ML estimates for possibly hypothetical materials (not calculations).

[ML-DFT-HSE06] (100)-oriented GaN surface (F-43m), from the bulk band edges: electron affinity = 3.63 eV
[ML-DFT-r2SCAN] Zn4P6ON12 (I-43m), (110) surface, from the bulk band edges: electron affinity = 3.60 eV
[ML-DFT-r2SCAN] (110)-oriented AgTaF6 surface (P4_2/mcm), from the bulk band edges: electron affinity = 3.95 eV
[ML-r2SCAN+rVV10] (31-1)-oriented GeSe surface (C2/m), from the bulk band edges: electron affinity = 4.27 eV
[ML-DFT-HSE06] Rb4Re6(CN)4S9 (P-1), (01-1) surface, from the bulk band edges: electron affinity = 2.67 eV
[ML-DFT-r2SCAN] BeMnAlBO6 (P21/c), (001) surface, from the bulk band edges: electron affinity = 5.98 eV
[ML-DFT-HSE06] (001)-oriented In2SnTe surface (I-42d), from the bulk band edges: electron affinity = 4.25 eV
[ML-DFT-HSE06] (010)-oriented ordered Zn0.5Mg0.5SiO3 surface (C2/c), from the bulk band edges: electron affinity = 2.57 eV
[ML-DFT-HSE06] (211)-oriented ScFeO3 surface (Pnma), from the bulk band edges: electron affinity = 3.78 eV
[ML-r2SCAN+rVV10] (10-1)-oriented InPSe2O2 surface (C2), from the bulk band edges: electron affinity = 4.26 eV
[ML-DFT-r2SCAN] TiMnVFeO8 (Cmcm), (110) surface, from the bulk band edges: electron affinity = 6.11 eV
[ML-DFT-HSE06] (001)-oriented Ca3SeTe2 surface (Immm), from the bulk band edges: electron affinity = 2.60 eV
[ML-r2SCAN+rVV10] (0001)-oriented Rb4CdBr6 surface (R-3c), from the bulk band edges: electron affinity = 2.16 eV
[ML-r2SCAN+U] (010)-oriented CaCrO4 surface (Cmcm), from the bulk band edges: electron affinity = 5.48 eV
[ML-DFT-HSE06] (211)-oriented Mg4MnTe4O surface (I-4), from the bulk band edges: electron affinity = 3.25 eV
[ML-DFT-HSE06] (102)-oriented ScMnSbO surface (P4/nmm), from the bulk band edges: electron affinity = 3.49 eV
[ML-DFT-HSE06] (01-12)-oriented Sr3(AsO4)2 surface (R-3m), from the bulk band edges: electron affinity = 1.26 eV
[ML-DFT-HSE06] ErO(OH) (P2_1/m), (001) surface, from the bulk band edges (remark: 4f levels left out): electron affinity = -0.34 eV
[ML-DFT-r2SCAN] (10-2)-oriented HfNF surface (P2_1/c), from the bulk band edges: electron affinity = 2.78 eV
[ML-DFT-HSE06] (100)-oriented ordered ZnTe0.875S0.125 surface (F-43m), from the bulk band edges: electron affinity = 3.49 eV
[ML-DFT-r2SCAN] (0001)-oriented WMo2S6 surface (P-6m2), from the bulk band edges: electron affinity = 4.35 eV
[ML-DFT-HSE06] (100)-oriented BiAlS3 surface (P2_1/m), from the bulk band edges: electron affinity = 4.29 eV
[ML-DFT-HSE06] (100)-oriented CsNSe2O4F2 surface (P2_1/c), from the bulk band edges: electron affinity = 2.57 eV
[ML-DFT-HSE06] (100)-oriented Te3O(OH)2I2 surface (C2/m), from the bulk band edges: electron affinity = 4.02 eV
[ML-DFT-r2SCAN] (114)-oriented Li5VO5 surface (P-4m2), from the bulk band edges: electron affinity = 2.09 eV
[ML-r2SCAN+rVV10] (20-1)-oriented GaS surface (C2/m), from the bulk band edges: electron affinity = 3.71 eV
[ML-DFT-r2SCAN] (001)-oriented Y2O3 surface (P2_1/m), from the bulk band edges: electron affinity = 2.04 eV
[ML-r2SCAN+rVV10] (331)-oriented Rb2PuCl6 surface (Fm-3m), from the bulk band edges: electron affinity = 5.64 eV
[ML-r2SCAN+rVV10] Mg2ZnS3 (Cc), (001) surface, from the bulk band edges: electron affinity = 3.09 eV
[ML-r2SCAN+rVV10] CdYCuSe3 (Cmcm), (011) surface, from the bulk band edges: electron affinity = 4.45 eV
[ML-DFT-HSE06] (10-10)-oriented BaAgP surface (P6_3/mmc), from the bulk band edges: electron affinity = 2.20 eV
[ML-r2SCAN+rVV10] (010)-oriented C2H4Cl2Pt surface (P-1), from the bulk band edges: electron affinity = 3.61 eV